- C8H8O2 (space group P31, No. 144): ML-r²SCAN r2SCAN electronic dielectric constant 2.81
- BaSr2(AsO4)2 (space group P21/c, No. 14): ML-HSE ε∞ 2.88
- CsZn5GaS7 (space group P2, No. 3): ML-HSE ε∞ 4.76
- CsSb3H (space group P1, No. 1): ML-HSE ε∞ 7.54
- Mg4HfO6 (space group R-3c, No. 167): ML-HSE ε∞ 3.35
- Dy2ZrO5 (space group Pnma): ML-r²SCAN r2SCAN electronic dielectric constant 4.42
- Li2SbS3 (space group Cc): ML-r²SCAN ε∞ 5.33
- PuUBr4Cl4 (space group I41/amd, No. 141): ML-r2SCAN+rVV10 and HSE06 ε∞ 3.65
- Li3Sc2(PO4)3 (space group P21, No. 4): ML-r²SCAN ε∞ 2.83
- Cs2AgNbO4 (space group Fddd): ML-HSEsol ε∞ 3.01
- CaMnTeO6 (space group P-31c, No. 163): ML-HSE ε∞ 3.97
- ErLiSe2 (space group P3m1, No. 156): ML-r2SCANh ε∞ 5.18
- LuAl(BO3)2 (space group R-3, No. 148): ML-HSE ε∞ 3.09
- AlNF3 (space group Cm, No. 8): ML-r2SCAN+U+rVV10 and HSE06 ε∞ 1.87
- KNa3PbO4 (space group P-1, No. 2): ML-HSE ε∞ 2.98
- Li4Ba3(PO4)3Cl (space group P-43n): ML-HSE ε∞ 2.59